ML-r2SCAN+rVV10 predicts that zinc orthovanadate [C2/m] has a formation energy from the elements of -2.17 eV per atom.
ML-DFT (r2SCAN) gives La3Gd2Ni12B8 [Cmcm] a formation energy from the elements of -0.46 eV per atom.